Estimated by a model fitted to DFT

hexagonal Tc (0001)/cubic Al (100) interface / ML-r2SCAN+rVV10 / interfacial work of separation 4.23 J/m^2
Pm-3m LaZn(100) on P43212 ZnP2(001) / ML-r2SCAN+rVV10 (remark: this method failed a lab check: work of separation) / interfacial work of separation 1.88 J/m^2
hexagonal MgB2 (10-10)/cubic CoSi (111) interface / ML-r2SCAN+rVV10 / interfacial work of separation 4.08 J/m^2
InTaO4 (010) with a Ti (0001) overlayer / ML-r2SCAN+rVV10 (remark: this method failed a lab check: a work of adhesion's change between two substrates) / interfacial work of separation 3.83 J/m^2
P63/mmc Zn(0001) on Pm-3m VRh3(100) / ML-r2SCAN+rVV10 / interfacial work of separation 3.7 J/m^2
orthorhombic LaRh (010)/hexagonal ZnS (10-10) [4H polytype] interface / ML-r2SCAN+rVV10 (remark: this method failed a lab check: work of separation) / interfacial work of separation 1.42 J/m^2
tetragonal Mo2B (211)/tetragonal YSi2 (001) interface / ML-r2SCAN+rVV10 / interfacial work of separation 3.57 J/m^2
cubic Nb (100)/rhombohedral Ni3Se2 (10-11) interface / ML-r2SCAN+rVV10 / interfacial work of separation 3.27 J/m^2
rhombohedral MoB2 (01-12)/cubic LaSb (100) interface / ML-r2SCAN+rVV10 / interfacial work of separation 1.87 J/m^2
cubic Fe (110)/orthorhombic BaCO3 (101) interface / ML-r2SCAN+rVV10 (remark: this method failed a lab check: work of separation) / interfacial work of separation 0.66 J/m^2
cubic HoMg (100)/orthorhombic CdP2 (100) interface / ML-r2SCAN+rVV10 (remark: this method failed a lab check: work of separation) / interfacial work of separation 2.41 J/m^2
rhombohedral AlF3 (10-11)/trigonal GaPO4 (0001) interface / ML-r2SCAN+rVV10 / interfacial work of separation 1.79 J/m^2
tetragonal Ti3Ge (110)/cubic Sr3BiN (110) interface / ML-r2SCAN+rVV10 (remark: this method failed a lab check: work of separation) / interfacial work of separation 1.5 J/m^2
Al2SiO5 (001) with a Nb (110) overlayer / ML-r2SCAN+rVV10 (remark: this method failed a lab check: a work of adhesion's change between two substrates) / interfacial work of separation 1.63 J/m^2
Cd(0001) on C(0001) (graphite structure) / ML-r2SCAN+rVV10 (remark: this method failed its lab check) / interfacial work of separation 0.36 J/m^2
tetragonal Ta5Si3 (101)/monoclinic MoO2 (010) interface / ML-r2SCAN+rVV10 / interfacial work of separation 2.66 J/m^2
hexagonal InGaO3 (11-20)/tetragonal BaZrN2 (001) interface / ML-r2SCAN+rVV10 / interfacial work of separation 2.02 J/m^2
cubic YNi2 (100)/hexagonal Pt2Si3 (0001) interface / ML-r2SCAN+rVV10 / interfacial work of separation 3.58 J/m^2
I41md TaAs(001) on Ibam Ti6Ge5(010) / ML-r2SCAN+rVV10 / interfacial work of separation 2.71 J/m^2
cubic Pt (111)/orthorhombic Y3Ge5 (010) interface / ML-r2SCAN+rVV10 / interfacial work of separation 3.43 J/m^2
P-3m1 SiTe2(10-10) on P4/mmm MnPd(001) / ML-r2SCAN+rVV10 / interfacial work of separation 2.21 J/m^2
rhombohedral SrCN2 (01-12)/monoclinic Ba2ZnO3 (001) interface / ML-r2SCAN+rVV10 / interfacial work of separation 0.88 J/m^2
cubic ZnTe (100)/rhombohedral KPrS2 (10-14) interface / ML-r2SCAN+rVV10 / interfacial work of separation 0.61 J/m^2
orthorhombic NiSb2 (010)/cubic ZrW2 (110) interface / ML-r2SCAN+rVV10 / interfacial work of separation 3.65 J/m^2
hexagonal ThNi2 (0001)/hexagonal YSi2 (10-10) interface / ML-r2SCAN+rVV10 / interfacial work of separation 4.29 J/m^2
Nb2O5 (100) with an Ir (001) overlayer / ML-r2SCAN+rVV10 (remark: this method failed a lab check: a work of adhesion's change between two substrates) / interfacial work of separation 1.54 J/m^2
cubic NiAl (110)/tetragonal Gd2BiO2 (101) interface / ML-r2SCAN+rVV10 / interfacial work of separation 1.23 J/m^2
tetragonal CoSn2 (110)/rhombohedral Ba3Nb2O8 (0001) interface / ML-r2SCAN+rVV10 (remark: this method failed a lab check: work of separation) / interfacial work of separation 0.54 J/m^2
Pm-3n V3Ge(100) on Cmcm NiB(010) / ML-r2SCAN+rVV10 / interfacial work of separation 4.07 J/m^2
P-1 Bi4O7(100) on R-3m CdCl2(0001) / ML-r2SCAN+rVV10 / interfacial work of separation 0.19 J/m^2
hexagonal Mo2GaC (0001)/tetragonal TiAl3 (112) interface / ML-r2SCAN+rVV10 / interfacial work of separation 4.48 J/m^2
P6/mmm YCo5(10-10) on I41/amd MoB(001) / ML-r2SCAN+rVV10 / interfacial work of separation 4.52 J/m^2